Surrogate-model predictions.

| Compound | Symmetry | System | Functional | Result |
|---|---|---|---|---|
| Nb4O3Ni | Pmmm, orthorhombic | - | ML-DFT-r2SCAN | log-log slope of magnetic moment versus volume 3.59 |
| C8H10BaN2O7 | C2/c | at 300 K | ML-DFT-r2SCAN | 90% quantile of the κL-weighted phonon frequency distribution 133 1/cm |